Machine-learning estimates, not calculations

## zinc-blende ZnSe, Be on Zn's site next to Zr on Zn's site
ML-predicted HSE06 results
pair binding energy at total charge +2: 0.12 eV

## monoclinic HfO2, complex of Re substituting for Hf and interstitial N
ML-predicted HSE06 results
remark: shallow levels aren't counted
-2/-3 charge-state transition energy above the VBM: 4.51 eV